Output of a DFT surrogate for possibly hypothetical materials (not calculations):

We ran ML-r2SCAN+rVV10 with HSE06 band edges on RbF(100) on hexagonal MoTe<sub>2</sub>(0001), lattice match 2 and found that its VBO (RbF relative to MoTe<sub>2</sub>) is -2.64 eV. We ran ML-r2SCAN on K<sub>3</sub>HfUPa<sub>2</sub>Ge<sub>2</sub>N<sub>10</sub> (space group P-1, #2) (T = 300 K) and found that its κ<sub>lat</sub> without phonon-isotope scattering is 4.8 W/mK. We ran ML-r2SCAN on K<sub>3</sub>GeBS<sub>5</sub> (space group P-1, #2) and found that its estimated VBM–CBM gap is 2.95 eV. When ScAs(100) on a Li<sub>2</sub>S(110) substrate is calculated with ML-r2SCAN+rVV10 (remark: this method failed a lab check), the ideal work of separation is 0.61 J m⁻². We ran ML-r2SCAN on amorphous Si70B17Al13 oxynitride with 40% N (remark: a learned potential made the glass) and found that its ε<sub>s</sub> is 5.77. We ran ML-r2SCAN+rVV10 on Mn<sub>4</sub>BiTe<sub>2</sub>Se (space group I4<sub>1</sub>/amd, #141) (remark: without LO-TO splitting) and found that its ω<sub>max</sub>(Γ) is 222 cm-1. When Ni<sub>2</sub>WAl (space group Fm-3m, #225) is calculated with ML-r2SCAN, the electrical resistivity at 300 K is 45.8 μΩ cm. When Li<sub>2</sub>Mn<sub>2</sub>O<sub>3</sub> (space group R-3m, #166) is calculated with ML-r2SCAN+U, the effective mass (holes) is 3.19 mₑ. We ran ML-r2SCAN+rVV10 on Ga-In-Sn-O glass (cation ratio Ga:In:Sn = 51:33:16) (remark: a learned potential made the glass) and found that its material density is 6.10 g/cm^3. When K<sub>2</sub>PuF<sub>7</sub> (space group C2/c, #15) is calculated with ML-r2SCAN+U, the electron effective mass is 29 mₑ. We ran ML-r2SCAN+rVV10 with HSE06 band edges on substitutional nitrogen on the sulfur site (N<sub>S</sub>) in Sn<sub>2</sub>S<sub>3</sub> (space group Pnma, #62) (growth conditions giving the lowest defect formation energy) (remark: further charges may be stable) and found that its defect formation enthalpy with the Fermi energy at midgap is 2.33 eV. We ran ML-r2SCAN on LaZrAs<sub>2</sub> (space group Imm2, #44) and found that its rigidity modulus is 52 GPa.